{"formula": "Cu₃Ti₂O₇", "sg": "Fmm2", "case": "Cu-site vacancy (V(Cu)), at the allowed chemical potentials that minimize its formation energy", "xc": "ML-r2SCAN with HSE06 band edges", "remark": "further charges may be stable", "formation energy with Fermi level in mid gap [eV]": 1.14}
{"formula": "I-42d AgGaTe2(101) on F-43m AlP(110)", "xc": "ML-r2SCAN+rVV10 with HSE06 band edges", "valence offset (film less substrate) [eV]": 0.94}